According to an ML model of the study of adsorption in HSE06 (starting from r2SCAN's structures), the (113) surface of KRh3S6 [P41] has an adsorption energy of H by HSE06 of -0.76 eV.
According to ML-r2SCAN+rVV10 with HSE06 band edges, NbIr$_3$(100) on top of InF$_3$(10-14) (remark: this method failed a lab check) has an electron barrier of 1.12 eV.
At the ML-r2SCAN+rVV10 with HSE06 band edges level, P4/nmm BaHBr(001) on P42/mnm TiO2(110), fit 3 shows a valence offset (film less substrate) of 1.67 eV.
According to ML-r2SCAN with HSE06's shift, amorphous Zr$_{20.3}$K$_{7.8}$Bi$_{5.9}$Al$_{5.1}$O$_{60.9}$ (remark: a learned potential made the glass; this method failed a lab check) has an estimated Tauc gap of 4.25 eV.
According to ML-r²SCAN, triclinic MgNbO$_3$ [P-1] has a formation energy of -2.86 eV per atom.
According to ML-r²SCAN, rhombohedral ZnLa$_2$TiO$_6$ [R3] has a static dielectric constant of 38.1.
At the ML-r2SCAN+rVV10 with HSE06 band edges level, TbMg(100) on top of MgCl$_2$(0001) (remark: this method failed a lab check; 4f levels left out) shows an electron barrier of 0.56 eV.
At the ML-r²SCAN level, amorphous CoNbY (atomic ratio Co:Nb:Y = 83:10:7) (remark: a learned potential made the glass) shows a density of 8.34 g/cm³.
According to ML-r2SCAN+rVV10, orthorhombic K$_2$HfGeO$_5$ [Cmcm] has a formation energy of -2.64 eV per atom.
According to ML-r2SCAN+rVV10, ZrN(100) on V(110) (remark: this method failed a lab check) has a work of separation of 3.16 J/m².
At the ML-r²SCAN level, orthorhombic Nb$_3$Zn(221) surface [Cmcm] shows a work function of 4.38 eV.
At the ML-r²SCAN level, cubic Tc$_3$As$_7$ [Im-3m] shows a bulk modulus of 155 GPa.